H(i) in Nb2MoO8 (P1) (Δμ at the growth limit of lowest defect ΔH_f) was studied in ML-r2SCAN with HSE06 band edges (remark: further charges may be stable), where its formation energy (E_F = E_g/2) equals -0.52 eV.
Within ML-r2SCAN+rVV10 with HSE06 band edges, Al(Si) in Ag2CdSiTe4 (I-42m) (Δμ at the growth limit of lowest defect ΔH_f) (remark: further charges may be stable) is found to have a formation energy (E_F = E_g/2) of 0.08 eV.